Estimates, from a fitted model

Columns: ML-estimated fundamental gap [eV]; ML-estimated formation enthalpy [eV/atom]; ML-estimated static relative permittivity
EuSCl, 2.05 -2.35 11.0
CuFBiS₂, 0.82 -0.86 47.0
RbBaAsS₃, 2.73 -1.35 9.8
NdBa₂SbSe₅, 1.77 -1.69 25.6
InCl3, 5.10 -1.40 6.4
La₂NiTi₀.₉Zr₀.₁O₆, 2.46 -3.21 27.9
Ba₆Dy₂Ti₄O₁₆.₄S₀.₆, 3.08 -3.45 40.3
Ge₀.₄₁Sn₀.₅₉S, 1.32 -0.47 25.3